# Machine-learning estimates (not first-principles results)

formula, space group, system, theory, remark, result
monoclinic Y₂SiO₅(10-1)/α-Li₂O(111), -, -, ML-r2SCAN+rVV10, -, interface dipole barrier 1.52 eV
Ag₂AlInSe₂Te₂, C2, -, ML-r2SCAN+rVV10 and r2SCAN, -, largest squared electromechanical coupling factor for thickness-shear vibration 2.9 %
Ag₂BeS₂Se₂Si, C2, Li_{Be} defect, ML-HSE, further charges may be stable, (0/−1) level's depth below the conduction band minimum 2.43 eV
Ba₂Li₄P₄Sr, Immm, -, ML-r2SCAN shifted to the HSE06 gap, -, predicted blueshift of the absorption onset from the bandgap 0.693 eV
CaCu₂Ga₂Sr, P-3m1, -, ML-r²SCAN, -, paramagnetic Curie temperature θp 36 K
AuBr₄KO₁₂, C2, -, ML-r²SCAN, -, maximum longitudinal piezoelectric voltage coefficient g33* 217 mV m/N
Y3Mg6Sc2In2Rh11, P63/mmc, -, ML-r²SCAN, -, Ranganathan–Ostoja-Starzewski anisotropy index 0.150
LaPtZn₂, F-43m, -, ML-r²SCAN, -, resistivity–mean free path product (ρλ) 14.9 ×10⁻¹⁶ Ω m²